At the ML-r2SCAN with HSE06's shift level, amorphous Ge41S40La19 (remark: a learned potential made the glass; this method failed a lab check) shows an estimated Tauc gap of 1.30 eV.

According to ML-r2SCAN with HSE06's shift, hafnium titanium tantalum oxide glass (Ti/(Hf+Ti+Ta) = 0.26, Ta/(Hf+Ti+Ta) = 0.06) (remark: a learned potential made the glass; this method failed a lab check) has an estimated Tauc gap of 4.32 eV.

According to ML-r2SCAN with HSE06's shift, Sb-Te-As glass (25 at.% Te and 14 at.% As, balance Sb) (remark: a learned potential made the glass; this method failed a lab check) has an estimated Tauc gap of 0.27 eV.

According to ML-r2SCAN with HSE06's shift, ZrAlON glass (27.7 at.% Zr, 10.2 at.% Al, 44.7 at.% O and 17.4 at.% N) (remark: a learned potential made the glass; this method failed a lab check) has an estimated Tauc gap of 3.59 eV.

At the ML-r2SCAN with HSE06's shift level, hafnium yttrium niobium zirconium oxide glass (Y/(Hf+Y+Nb+Zr) = 0.24, Nb/(Hf+Y+Nb+Zr) = 0.15, Zr/(Hf+Y+Nb+Zr) = 0.11) (remark: a learned potential made the glass; this method failed a lab check) shows an estimated Tauc gap of 4.53 eV.

At the ML-r2SCAN with HSE06's shift level, amorphous Sb37Ge6Se57 (remark: a learned potential made the glass; this method failed a lab check) shows an estimated Tauc gap of 1.27 eV.

At the ML-r2SCAN with HSE06's shift level, ZrAlON glass (27.7 at.% Zr, 13.7 at.% Al, 24 at.% O and 34.6 at.% N) (remark: a learned potential made the glass; this method failed a lab check) shows an estimated Tauc gap of 3.11 eV.

At the ML-r2SCAN with HSE06's shift level, aluminum barium oxide glass (Ba/(Al+Ba) = 0.37) (remark: a learned potential made the glass; this method failed a lab check) shows an estimated Tauc gap of 5.18 eV.

According to ML-r2SCAN with HSE06's shift, SiZrON glass (31.9 at.% Si, 9 at.% Zr, 13.6 at.% O and 45.5 at.% N) (remark: a learned potential made the glass; this method failed a lab check) has an estimated Tauc gap of 3.53 eV.

At the ML-r2SCAN with HSE06's shift level, amorphous Pb58Nb42 oxide (remark: a learned potential made the glass; this method failed a lab check) shows an estimated Tauc gap of 3.62 eV.

At the ML-r2SCAN with HSE06's shift level, amorphous Co90Al10 oxide (remark: a learned potential made the glass; this method failed a lab check) shows an estimated Tauc gap of 3.67 eV.

At the ML-r2SCAN with HSE06's shift level, Se-As-Te-Ge glass (21 at.% As, 20 at.% Te and 12 at.% Ge, balance Se) (remark: a learned potential made the glass; this method failed a lab check) shows an estimated Tauc gap of 1.22 eV.

At the ML-r2SCAN with HSE06's shift level, aluminum tungsten oxide glass (W/(Al+W) = 0.45) (remark: a learned potential made the glass; this method failed a lab check) shows an estimated Tauc gap of 4.32 eV.

According to ML-r2SCAN with HSE06's shift, AlSiYON glass (24 at.% Al, 13.5 at.% Si, 4.6 at.% Y, 34.2 at.% O and 23.8 at.% N) (remark: a learned potential made the glass; this method failed a lab check) has an estimated Tauc gap of 4.79 eV.

According to ML-r2SCAN with HSE06's shift, Se-As-Te-Ge glass (25 at.% As, 22 at.% Te and 19 at.% Ge, balance Se) (remark: a learned potential made the glass; this method failed a lab check) has an estimated Tauc gap of 1.05 eV.

According to ML-r2SCAN with HSE06's shift, zirconium lead oxide glass (Pb/(Zr+Pb) = 0.38) (remark: a learned potential made the glass; this method failed a lab check) has an estimated Tauc gap of 3.43 eV.